Mo₂Nb₂V₇Ge (P6₃/m) by ML-DFT (r2SCAN) -> ρ(300 K) 73 μΩ cm
InAs/In0.3125Ga0.6875As0.875Sb0.125 on In0.25Ga0.75As(001) by ML-HSE06 + SOC (remark: this method failed a lab check) -> E_c(In₀.₃₁₂₅Ga₀.₆₈₇₅As₀.₈₇₅Sb₀.₁₂₅) - E_c(InAs) 0.3 eV